Si covered by a-Y₀.₆Ca₀.₄O₁.₃; ML-r2SCAN with hybrid band edges (remark: a learned potential made the glass; this method failed a lab check); electron barrier: 1.45 eV
GaAs covered by a-BeO₀.₈₆N₀.₁; ML-r2SCAN with hybrid band edges (remark: a learned potential made the glass; this method failed a lab check); electron barrier: 3.27 eV
GaN covered by a-Zr₀.₇Ta₀.₃O₂.₁₅; ML-r2SCAN with hybrid band edges (remark: a learned potential made the glass; this method failed a lab check); electron barrier: 1.31 eV
4H-SiC covered by a-Tb₀.₇La₀.₃O₁.₅; ML-r2SCAN with hybrid band edges (remark: a learned potential made the glass; this method failed a lab check; 4f levels left out); electron barrier: -0.16 eV
InAlAs₂ covered by a-Be₀.₉Ti₀.₁O₁.₁; ML-r2SCAN with hybrid band edges (remark: a learned potential made the glass; this method failed a lab check); electron barrier: 1.87 eV
amorphous Zn0.9Sc0.1O1.05 on GaN; ML-r2SCAN with hybrid band edges (remark: a learned potential made the glass; this method failed a lab check); electron barrier: -0.50 eV
Ge covered by a-Zr₀.₆Hf₀.₄S₂; ML-r2SCAN with hybrid band edges (remark: a learned potential made the glass; this method failed a lab check); electron barrier: 1.32 eV
4H-SiC covered by a-Be₀.₉Zr₀.₁O₁.₁; ML-r2SCAN with hybrid band edges (remark: a learned potential made the glass; this method failed a lab check); electron barrier: 1.67 eV
4H-SiC covered by a-Ga₀.₈Ti₀.₂O₁.₆; ML-r2SCAN with hybrid band edges (remark: a learned potential made the glass; this method failed a lab check); electron barrier: -0.31 eV
ML MoS₂ covered by a-Zr₀.₈Sc₀.₂O₁.₉; ML-r2SCAN with hybrid band edges (remark: a learned potential made the glass; this method failed a lab check); electron barrier: 2.04 eV
4H-SiC covered by a-Zr₀.₈Ta₀.₂O₂.₁; ML-r2SCAN with hybrid band edges (remark: a learned potential made the glass; this method failed a lab check); electron barrier: 0.30 eV
4H-SiC covered by a-La₀.₆Tm₀.₄O₀.₉₁N₀.₃₉; ML-r2SCAN with hybrid band edges (remark: a learned potential made the glass; this method failed a lab check; 4f levels left out); electron barrier: -0.29 eV
amorphous Ti0.6Al0.4O1.8 on GaN; ML-r2SCAN with hybrid band edges (remark: a learned potential made the glass; this method failed a lab check); electron barrier: 1.09 eV
SiGe covered by a-Sc₀.₈Hf₀.₂O₁.₆; ML-r2SCAN with hybrid band edges (remark: a learned potential made the glass; this method failed a lab check); electron barrier: 2.04 eV
ML WS₂ covered by a-Sc₀.₈Ba₀.₂O₁.₄; ML-r2SCAN with hybrid band edges (remark: a learned potential made the glass; this method failed a lab check); electron barrier: 3.06 eV
ML MoTe₂ covered by a-Sc₀.₇Si₀.₃O₁.₆₅; ML-r2SCAN with hybrid band edges (remark: a learned potential made the glass; this method failed a lab check); electron barrier: 2.13 eV
AlGaAs₂ covered by a-Ta₀.₉Si₀.₁O₂.₄₅; ML-r2SCAN with hybrid band edges (remark: a learned potential made the glass; this method failed a lab check); electron barrier: 0.39 eV
SiGe₃ covered by a-Hf₀.₈Mg₀.₂O₁.₁N₀.₄₇; ML-r2SCAN with hybrid band edges (remark: a learned potential made the glass; this method failed a lab check); electron barrier: 1.81 eV
4H-SiC covered by a-Al₀.₆Be₀.₄O₁.₃; ML-r2SCAN with hybrid band edges (remark: a learned potential made the glass; this method failed a lab check); electron barrier: 1.31 eV
amorphous Al0.8In0.2O1.5 on 4H-SiC; ML-r2SCAN with hybrid band edges (remark: a learned potential made the glass; this method failed a lab check); electron barrier: -0.47 eV
amorphous Y0.9Sc0.1O1.5 on Si3Ge; ML-r2SCAN with hybrid band edges (remark: a learned potential made the glass; this method failed a lab check); electron barrier: 1.86 eV
4H-SiC covered by a-Ti₀.₉Ge₀.₁O₂; ML-r2SCAN with hybrid band edges (remark: a learned potential made the glass; this method failed a lab check); electron barrier: -0.23 eV
amorphous Nb0.9Hf0.1O2.45 on monolayer WSe2; ML-r2SCAN with hybrid band edges (remark: a learned potential made the glass; this method failed a lab check); electron barrier: -0.42 eV
4H-SiC covered by a-Ta₀.₈Ge₀.₂O₂.₄; ML-r2SCAN with hybrid band edges (remark: a learned potential made the glass; this method failed a lab check); electron barrier: 0.51 eV
amorphous Be0.9Sc0.1O0.91N0.39 on 4H-SiC; ML-r2SCAN with hybrid band edges (remark: a learned potential made the glass; this method failed a lab check); electron barrier: 1.36 eV
GaN covered by a-Al₀.₈Y₀.₂O₁.₅; ML-r2SCAN with hybrid band edges (remark: a learned potential made the glass; this method failed a lab check); electron barrier: 2.26 eV
GaN covered by a-Zr₀.₇Sm₀.₃O₁.₁₃N₀.₄₈; ML-r2SCAN with hybrid band edges (remark: a learned potential made the glass; this method failed a lab check; 4f levels left out); electron barrier: 0.84 eV
4H-SiC covered by a-Si₀.₈Al₀.₂O₀.₇₆N₀.₇₆; ML-r2SCAN with hybrid band edges (remark: a learned potential made the glass; this method failed a lab check); electron barrier: 1.87 eV
Ge covered by a-Si₀.₆B₀.₄O₁.₈; ML-r2SCAN with hybrid band edges (remark: a learned potential made the glass; this method failed a lab check); electron barrier: 4.71 eV
amorphous Si0.7Al0.3O1.85 on GaSb; ML-r2SCAN with hybrid band edges (remark: a learned potential made the glass; this method failed a lab check); electron barrier: 3.72 eV
ML WSe₂ covered by a-Nb₀.₆Sn₀.₄O₂.₃; ML-r2SCAN with hybrid band edges (remark: a learned potential made the glass; this method failed a lab check); electron barrier: -0.49 eV
Si covered by a-Sc₀.₇Ta₀.₃S₁.₈; ML-r2SCAN with hybrid band edges (remark: a learned potential made the glass; this method failed a lab check); electron barrier: 0.82 eV